A fitted model's guesses for possibly hypothetical materials (not simulated directly):

| compound | symmetry | case | functional | remark | result |
|---|---|---|---|---|---|
| Ge0.54Al0.4La0.06O1.138N0.421 glass | - | - | ML-DFT-r2SCAN | a learned potential made the glass | estimated gap with tail states 2.91 eV |
| orthorhombic LuScSb2O8 | Pbam | - | ML-G0W0 with spin-orbit coupling | - | estimated band gap 4.59 eV |
| orthorhombic ZnTa2N4 | Ima2 | - | ML-DFT-r2SCAN | - | hole mass 0.93 m_e |
| Ca3Sn4Te3O20 | P1 | - | ML-r²SCAN+rVV10, averaged at 300 K | - | mean hole mass 8.2 mₑ |
| HfZrN2IBr | P21/m | (001) surface | ML-DFT-r2SCAN | - | ionization energy 6.12 eV |
| Re2P on SiGe(001) | - | - | ML-r²SCAN with HSE06 band edges | this method failed a lab check | electron barrier 0.70 eV |
| orthorhombic SrBi2Sb2O9(150) surface | Cmc21 | - | ML-DFT-r2SCAN | - | surface energy 1.10 J/m² |
| orthorhombic BaBe3In4O10 | Pbca | - | ML-DFT-r2SCAN | - | formation energy -2.31 eV per atom |
| Ge19As31Se26S24 glass | - | - | ML-r²SCAN+D3 | a learned potential made the glass | estimated gap without tail states 1.72 eV |
| Fm-3m Fe3Al(110) on R3c BiAlO3(11-20) | - | - | ML-r²SCAN+rVV10 | this method failed a lab check | work of separation 2.40 J/m² |
| α-Ti3SiC2(0001) contact on cubic LiCl(100) | - | - | ML-r²SCAN+rVV10 with HSE06 band edges | this method failed a lab check | electron barrier 2.14 eV |
| Al3Sc(111)/MoN-terminated δ-MoN-type MoN(11−20) interface | - | - | ML-r²SCAN+rVV10 | this method failed a lab check | work of separation 3.17 J/m² |
| NaCu3O2 | R-3m | - | ML-DFT-r2SCAN | - | shear modulus 14.2 GPa |
| Y3Re on amorphous HfO2 | - | - | ML-DFT-r2SCAN | a learned potential made the glass; this method failed a lab check | effective work function 3.28 eV |
| monoclinic TlYF4 | C2/c | neutral V_F defect, F-rich conditions | ML-DFT-r2SCAN | - | formation energy 6.12 eV |
| Ca2Sn | Pnma | Sb on Sn's site, in the growth that favours it most | ML-r²SCAN with HSE06 band edges | further charges may be stable | formation energy with Fermi level in mid gap 0.05 eV |
| monoclinic Cd2TeSe(010) surface | Cm | - | ML-r²SCAN+rVV10 | - | ionization energy 5.73 eV |
| KLa10Gd2MgCO19 | Cm | - | ML-DFT-r2SCAN | - | electronic permittivity by r2SCAN 4.13 |
| Rh(111)/ZrO2(210) (polar orthorhombic hafnia type) interface | - | - | ML-r²SCAN+rVV10 with HSE06 band edges | - | electron barrier 2.53 eV |
| C15 YNi2(110) contact on cubic ZnS(100), lattice match 2 | - | - | ML-r²SCAN+rVV10 with HSE06 band edges | this method failed a lab check | electron barrier 1.37 eV |
| amorphous As43S30Se27 | - | - | ML-r²SCAN+rVV10 | a learned potential made the glass | Young's modulus 14.9 GPa |
| monoclinic BaCdHgS2O(102) surface | Pc | - | ML-r²SCAN+rVV10 | - | ionization energy 5.17 eV |
| hexagonal gallium monosulfide | P63/mmc | N_S defect | ML-r²SCAN+rVV10 with HSE06 band edges | further charges may be stable | transition level above valence band (0/-1) 0.58 eV |
| single-layer WSSe (Se side down)/Cu3Au(111) interface | - | - | ML-r²SCAN+rVV10 | - | unrelaxed work of separation 0.65 J/m² |
| Sb13Se52S35 glass | - | - | ML-r²SCAN+rVV10 | a learned potential made the glass | Young's modulus 13.0 GPa |
| orthorhombic Hf6H16Cl2N12O | Cmc21 | - | ML-r²SCAN+rVV10 | - | electron effective mass 2.24 electron masses |
| triclinic Bi8PtSi7O28 | P1 | - | ML-DFT-PBEsol | - | shear modulus 37.7 GPa |
| As15Se43S42 glass | - | - | ML-r²SCAN+rVV10 | a learned potential made the glass | Young's modulus 11.4 GPa |
| a-Ti0.6Ga0.4O1.31N0.33–4H-SiC interface | - | - | ML-r²SCAN with hybrid band edges | a learned potential made the glass; this method failed a lab check | electron barrier -0.42 eV |
| double-layer LuNi3 | - | - | ML-r²SCAN+rVV10 | this method failed a lab check | work of separation 0.396 J/m² |
| junction between Ag0.5Na0.5TaO3 and BaTiO3 on a (001) Ba0.5Pb0.5HfO3 substrate | - | - | an ML model of a dielectric-dependent hybrid + SOC | this method failed a lab check | electron barrier from the first layer into the second -0.47 eV |
| monolayer GaTe on Ta(110) | - | - | ML-r²SCAN+rVV10 with HSE06 band edges | this method failed a lab check | electron barrier 0.71 eV |